Neural-network predictions:

Task: estimate the ML-HSE06 with spin–orbit coupling result for In0.125Al0.875N/In0.0625Ga0.9375N on ZnO(0001) (remark: this method failed a lab check).
Answer: conduction band offset Ec(In0.0625Ga0.9375N) − Ec(In0.125Al0.875N) -0.82 eV

Task: estimate the ML-DFT-r2SCAN result for Pb2Pa2Se9 (P-3m1, #164) (temperature: 300).
Answer: isotopically pure average lattice thermal conductivity at 300 K (r2SCAN, BTE) 1.61 W m⁻¹ K⁻¹

Task: estimate the ML-DFT-HSE06 result for amorphous Ga12Sb9Al7S72 (remark: a learned potential made the glass).
Answer: estimated E_gap (excl. tail states) 2.14 eV

Q: What does ML-DFT-r2SCAN give for Y9In3Co2O7 (C2/c, #15)?
A: The estimated VBM–CBM gap is 0.00 eV.